Values estimated by a neural network for possibly hypothetical materials.

| Compound | Symmetry | Case | Theory | Remark | Result |
|---|---|---|---|---|---|
| In(SeO3)(OH) | P-1 | - | ML-r2SCAN | - | hole mass 4.6 m_e |
| cubic TiN (100) contact to antifluorite Na2Te (111) | - | - | ML-r2SCAN+rVV10 with HSE06 band edges | this method failed a lab check | electron barrier 0.61 eV |
| Cu (111) on top of cubic perovskite-type KTaO3 (110) | - | - | ML-r2SCAN+rVV10 with HSE06 band edges | - | electron barrier -0.35 eV |
| Ta7Te13 | P1 | - | ML-r2SCAN+U | - | energy of formation -0.40 eV/atom |
| SrB2O4 | Pbcn | Ir-for-O substitution, growth conditions giving the lowest defect formation energy | ML-r2SCAN with HSE06 band edges | further charges may be stable | formation energy with Fermi level in mid gap 3.89 eV |
| NaLi4TaO5 | P-3 | Cu-for-Ta substitution | an ML model of the study of a defect (r2SCAN, against HSE06's band edges, with one trapped carrier's self-interaction removed) | further charges may be stable | defect's formation energy in mid-gap, under the growth that favours it 0.85 eV |
| La4IrPd | P21/m | - | ML-r2SCAN | - | bulk modulus 42.4 GPa |
| amorphous Mg54Al30Ta16 oxide | - | - | ML-r2SCAN | a learned potential made the glass | formation energy -2.96 eV/atom |
| Ba5Np3Ga2Ag3Au6S17 | R3m | - | ML-r2SCAN | - | energy of formation -1.29 eV/atom |
| Y2Sc3Pd3Ru2 | Cmme | - | ML-r2SCAN | - | plasma frequency 3.77 eV |
| LiAsF6 | R-3 | Sn-for-As substitution | ML-HSE06 | further charges may be stable | transition level above valence band (0/-1) 2.22 eV |
| Sr3Ti deposited on HfO2 | - | - | ML-r2SCAN | a learned potential made the glass; this method failed a lab check | effective work function 3.25 eV |